Estimates, from a fitted model

# ML-estimated fundamental band gap [eV]; ML-estimated enthalpy of formation [eV/at.]
BaMnH9, 2.61, -0.18
Sn0.85Pt0.15O, 1.69, -1.49
EuAg2SiS4, 2.27, -1.05
Li0.5Ni1.5ZnSnS4, 1.14, -0.67
K3Hf2In3Se10, 1.99, -1.19
Ba0.5Eu0.5ZnGeS4, 2.53, -1.27
ErSiSe, 0.86, -1.37
BaHgGeS4, 3.12, -1.04